formula  symmetry  theory  remark  result
Sr2Li6Sn3Cl16  Pccn  ML-r2SCAN  -  valence-band hole effective mass 2.57 m_e
P63/mmc TaS2(0001) on P63/mmc Hf(0001)  -  ML-r2SCAN+rVV10  this method failed a lab check  interfacial work of separation 3.31 J m⁻²
Pd8Zn2Se  P4/mmm  ML-r2SCAN  -  predicted band-gap energy 0.00 eV
interface between Be3Ga and amorphous ZrO2  -  ML-r2SCAN  a learned potential made the glass; this method failed a lab check  effective work function 3.67 eV
BaS(100) with a PdAs2(100) overlayer  -  ML-r2SCAN+rVV10 with HSE06 band edges  this method failed a lab check  Schottky barrier height for electrons 1.43 eV
C5H6O4Zn  P2/c  ML-HSE06  -  predicted band-gap energy 6.34 eV
melt-quenched amorphous Ge–Sb–Te–Se (35 at.% Ge, 23 at.% Sb, 32 at.% Te and 10 at.% Se)  -  ML-r2SCAN+D3  a learned potential made the glass  formation energy per atom 0.03 eV per atom
Na2ZnPtO4 (001)  P2/c  ML-r2SCAN  -  valence band maximum below the vacuum level 2.27 eV
C12H16N6Zn  Fddd  ML-HSE06  -  predicted band-gap energy 4.41 eV
Cu(001) in contact with Sn-terminated orthorhombic perovskite-structured SrSnO3(010)  -  ML-r2SCAN+rVV10  this method failed a lab check  interfacial work of separation 1.74 J m⁻²
bilayer Cu3Te2O6Br2  -  ML-r2SCAN+rVV10  this method failed a lab check  work of adhesion 0.272 J m⁻²
bilayer Rh3Pb2Te2  -  ML-r2SCAN+rVV10  this method failed a lab check  work of adhesion 0.568 J m⁻²